ML-HSE06 predicts that a-Ge<sub>9</sub>Sc<sub>18</sub>Se<sub>73</sub> (remark: a learned potential made the glass) has a predicted gap without tail states of 2.26 eV.
ML-HSE06 predicts that a-Si<sub>0.43</sub>Sc<sub>0.32</sub>La<sub>0.15</sub>Al<sub>0.1</sub>O<sub>1.025</sub>N<sub>0.46</sub> (remark: a learned potential made the glass) has a predicted gap with tail states of 4.21 eV.
ML-r²SCAN predicts that amorphous 45.1TiO<sub>2</sub>-22.5Sc<sub>2</sub>O<sub>3</sub>-18.3Ta<sub>2</sub>O<sub>5</sub>-14.1SiO<sub>2</sub> (mol%) (remark: a learned potential made the glass) has a predicted gap with tail states of 3.26 eV.
ML-HSE06 gives amorphous 82SiO<sub>2</sub>-18SrO (mol%) (remark: a learned potential made the glass) a predicted gap with tail states of 5.44 eV.
ML-HSE06 gives amorphous Si79Y21 oxide (remark: a learned potential made the glass) a predicted gap with tail states of 5.94 eV.
ML-r²SCAN gives amorphous 65SiO<sub>2</sub>-27.4Al<sub>2</sub>O<sub>3</sub>-7.6SrO (mol%) (remark: a learned potential made the glass) a predicted gap with tail states of 4.50 eV.
ML-HSE06 predicts that a-Ge<sub>29</sub>Sb<sub>6</sub>Te<sub>65</sub> (remark: a learned potential made the glass) has a predicted gap without tail states of 1.19 eV.
ML-r2SCAN+D3 gives a-Sb<sub>12</sub>Si<sub>28</sub>As<sub>10</sub>Se<sub>50</sub> (remark: a learned potential made the glass) a predicted gap without tail states of 1.80 eV.
ML-r²SCAN gives a-Ge<sub>0.81</sub>Al<sub>0.19</sub>O<sub>1.316</sub>N<sub>0.393</sub> (remark: a learned potential made the glass) a predicted gap with tail states of 2.84 eV.
ML-r²SCAN gives amorphous Si49Y44Sc7 oxynitride with 27% N (remark: a learned potential made the glass) a predicted gap with tail states of 3.52 eV.
ML-HSE06 predicts that a-As<sub>16</sub>Sb<sub>6</sub>Se<sub>78</sub> (remark: a learned potential made the glass) has a predicted gap without tail states of 1.96 eV.
ML-HSE06 predicts that a-Al<sub>0.59</sub>Si<sub>0.41</sub>O<sub>1.304</sub>N<sub>0.267</sub> (remark: a learned potential made the glass) has a predicted gap with tail states of 4.58 eV.
ML-r²SCAN predicts that a-Si<sub>0.86</sub>Y<sub>0.14</sub>O<sub>1.404</sub>N<sub>0.351</sub> (remark: a learned potential made the glass) has a predicted gap with tail states of 3.78 eV.
ML-HSE06 predicts that amorphous 44.7Sc<sub>2</sub>O<sub>3</sub>-30.7Ta<sub>2</sub>O<sub>5</sub>-24.6SiO<sub>2</sub> (mol%) (remark: a learned potential made the glass) has a predicted gap with tail states of 5.01 eV.
ML-HSE06 predicts that amorphous Sb71La29 oxide (remark: a learned potential made the glass) has a predicted gap with tail states of 3.94 eV.
ML-HSE06 predicts that amorphous Al58As42 oxynitride with 40% N (remark: a learned potential made the glass) has a predicted gap with tail states of 3.57 eV.
ML-HSE06 predicts that a-Ge<sub>16</sub>Ga<sub>20</sub>Si<sub>13</sub>Se<sub>27</sub>Te<sub>24</sub> (remark: a learned potential made the glass) has a predicted gap without tail states of 1.87 eV.
ML-r²SCAN predicts that a-Mg<sub>0.58</sub>Si<sub>0.33</sub>Ta<sub>0.09</sub>O<sub>0.779</sub>N<sub>0.457</sub> (remark: a learned potential made the glass) has a predicted gap with tail states of 3.02 eV.
ML-r2SCAN+D3 predicts that amorphous Sb26Ga12Ge12Te41Se9 (remark: a learned potential made the glass) has a predicted gap without tail states of 1.09 eV.
ML-HSE06 gives a-Si<sub>5</sub>Se<sub>90</sub>As<sub>5</sub> (remark: a learned potential made the glass) a predicted gap without tail states of 2.26 eV.
ML-HSE06 predicts that a-As<sub>29</sub>Sb<sub>10</sub>S<sub>49</sub>Te<sub>12</sub> (remark: a learned potential made the glass) has a predicted gap without tail states of 2.10 eV.
ML-r²SCAN predicts that amorphous As55Ti45 oxynitride with 15% N (remark: a learned potential made the glass) has a predicted gap with tail states of 2.24 eV.
ML-r²SCAN predicts that amorphous Si49Al32Sc19 oxynitride with 26% N (remark: a learned potential made the glass) has a predicted gap with tail states of 3.24 eV.
ML-HSE06 predicts that amorphous 73.4SiO<sub>2</sub>-22.8Ta<sub>2</sub>O<sub>5</sub>-3.8Y<sub>2</sub>O<sub>3</sub> (mol%) (remark: a learned potential made the glass) has a predicted gap with tail states of 5.14 eV.
ML-HSE06 gives a-Si<sub>0.42</sub>Ta<sub>0.34</sub>Mg<sub>0.24</sub>O<sub>1.11</sub>N<sub>0.547</sub> (remark: a learned potential made the glass) a predicted gap with tail states of 3.58 eV.
ML-r²SCAN predicts that a-Si<sub>0.55</sub>Ca<sub>0.38</sub>La<sub>0.07</sub>O<sub>1.114</sub>N<sub>0.314</sub> (remark: a learned potential made the glass) has a predicted gap with tail states of 3.47 eV.
ML-r²SCAN gives amorphous Si69Ta21Al10 oxynitride with 12% N (remark: a learned potential made the glass) a predicted gap with tail states of 2.95 eV.
ML-HSE06 gives amorphous 35.1Al<sub>2</sub>O<sub>3</sub>-54.1SiO<sub>2</sub>-10.8TiO<sub>2</sub> (mol%) (remark: a learned potential made the glass) a predicted gap with tail states of 4.55 eV.
ML-HSE06 predicts that amorphous As97Ti3 oxynitride with 16% N (remark: a learned potential made the glass) has a predicted gap with tail states of 3.44 eV.
ML-HSE06 predicts that a-Si<sub>0.89</sub>Y<sub>0.11</sub>O<sub>1.463</sub>N<sub>0.321</sub> (remark: a learned potential made the glass) has a predicted gap with tail states of 4.83 eV.
ML-HSE06 gives amorphous 90.7GeO<sub>2</sub>-9.3Y<sub>2</sub>O<sub>3</sub> (mol%) (remark: a learned potential made the glass) a predicted gap with tail states of 4.70 eV.
ML-r2SCAN+D3 gives a-As<sub>30</sub>Ge<sub>6</sub>Te<sub>50</sub>Se<sub>14</sub> (remark: a learned potential made the glass) a predicted gap without tail states of 1.11 eV.